Within ML-DFT-r2SCAN, OsOF3 [P2_12_12_1, #19] is found to have an estimated E_g of 0.79 eV.

the junction between β-In0.25Ga1.75O3 and β-Al0.25In0.25Ga1.5O3 on a (001) β-Al1.5In0.25Ga0.25O3 substrate was studied in an ML model of a dielectric-dependent hybrid + SOC (remark: this method failed a lab check), where its conduction band discontinuity ΔE_c (positive if higher in the second layer) equals 0.18 eV.

Within ML-DFT-r2SCAN, amorphous Al2O3-Nb2O5-SiO2 (molar ratio 41.9:29.1:29.1) (remark: a learned potential made the glass) is found to have a static dielectric constant of 10.7.

amorphous ZnO-Al2O3-In2O3 (molar ratio 52.9:25.7:21.3) was studied in ML-r2SCAN+rVV10 (remark: a learned potential made the glass), where its density ρ equals 5.13 g cm⁻³.